A fitted model's guesses for real and hypothetical materials (not calculations):

[ML-r2SCAN+rVV10] K15Sn3Te6As10P3 (R3m), temperature: 300: mean lattice thermal conductivity with one isotope of each element at 300 K by the Boltzmann equation in r2SCAN = 0.39 W/(m K)
[ML-r2SCAN+rVV10] Ca2LuBiO6 (P21/c): mean lattice thermal conductivity with one isotope of each element at 300 K by the Boltzmann equation in r2SCAN = 3.3 W/(m K)
[ML-r2SCAN+U] CrSb₃(VO₄)₆ (R3, #146), at a temperature of 300 K: isotopically pure lattice thermal conductivity = 2.03 W/(m K)
[ML-r2SCAN] C₃₄H₂₀N₂O₈ (P1̄, #2), at a temperature of 300 K: isotopically pure lattice thermal conductivity = 1.94 W/(m K)
[ML-r2SCAN] Be₁₅MoO₁₆ (I4̄2m, #121): mean lattice thermal conductivity with one isotope of each element at 300 K by the Boltzmann equation in r2SCAN = 54 W/(m K)
[ML-r2SCAN+rVV10] Sr32Se31 (Pm-3m), temperature: 300: mean lattice thermal conductivity with one isotope of each element at 300 K by the Boltzmann equation in r2SCAN = 5.4 W/(m K)
[ML-r2SCAN+rVV10] CdBrCl (R3m), at 300 K: isotopically pure lattice thermal conductivity = 2.15 W/(m K)
[ML-r2SCAN] Sr₂Mg₆ZnO₁₀ (P2₁/c, #14), at a temperature of 300 K: isotopically pure lattice thermal conductivity = 3.4 W/(m K)
[ML-r2SCAN] Th₂CdP₂O₂ (P4̄m2, #115): mean lattice thermal conductivity with one isotope of each element at 300 K by the Boltzmann equation in r2SCAN = 7.2 W/(m K)
[ML-r2SCAN] ZnBeS₂ (P4̄m2, #115), at a temperature of 300 K: isotopically pure lattice thermal conductivity = 30.4 W/(m K)
[ML-r2SCAN] Li₄BiScO₆ (C2, #5), at a temperature of 300 K: isotopically pure lattice thermal conductivity = 2.44 W/(m K)
[ML-r2SCAN] Zn₂ZrO₄ (P4₃22, #95): mean lattice thermal conductivity with one isotope of each element at 300 K by the Boltzmann equation in r2SCAN = 4.1 W/(m K)
[ML-r2SCAN+rVV10] Ba₄PtSe₃ (I4/mmm, #139), temperature: 300: mean lattice thermal conductivity with one isotope of each element at 300 K by the Boltzmann equation in r2SCAN = 4.4 W/(m K)
[ML-r2SCAN] RbLa₂NbO₆ (C2/m, #12), at a temperature of 300 K: isotopically pure lattice thermal conductivity = 3.8 W/(m K)
[ML-r2SCAN] InAl₂P₃ (Cmc2₁, #36), temperature: 300: mean lattice thermal conductivity with one isotope of each element at 300 K by the Boltzmann equation in r2SCAN = 28.7 W/(m K)
[ML-r2SCAN] Ac₂HgOsO₈ (C2/m, #12), at a temperature of 300 K: isotopically pure lattice thermal conductivity = 3.18 W/(m K)
[ML-r2SCAN+rVV10] Li₂SiTeS₂ (Cmc2₁, #36): mean lattice thermal conductivity with one isotope of each element at 300 K by the Boltzmann equation in r2SCAN = 4.9 W/(m K)
[ML-r2SCAN] Cs₇Sr₈Ti₃Nb₉O₄₀ (P2₁, #4), at a temperature of 300 K: isotopically pure lattice thermal conductivity = 1.72 W/(m K)
[ML-r2SCAN] C₇H₈Br₃N (P2₁/c, #14), at a temperature of 300 K: isotopically pure lattice thermal conductivity = 0.82 W/(m K)
[ML-r2SCAN] KAsTeO₆ (P312, #149): mean lattice thermal conductivity with one isotope of each element at 300 K by the Boltzmann equation in r2SCAN = 8.6 W/(m K)
[ML-r2SCAN+U] La3Tb3Co3Ni4Bi4O28 (P312), at 300 K: isotopically pure lattice thermal conductivity = 3.4 W/(m K)
[ML-r2SCAN+U] AgCo(SO₄)₂ (P1̄, #2), at a temperature of 300 K: isotopically pure lattice thermal conductivity = 1.51 W/(m K)
[ML-r2SCAN] NaSbTe₃O₁₂·H₂O (P1, #1), at a temperature of 300 K: isotopically pure lattice thermal conductivity = 4.6 W/(m K)
[ML-r2SCAN] Al₈SnO₁₄ (C2/m, #12), temperature: 300: mean lattice thermal conductivity with one isotope of each element at 300 K by the Boltzmann equation in r2SCAN = 20.2 W/(m K)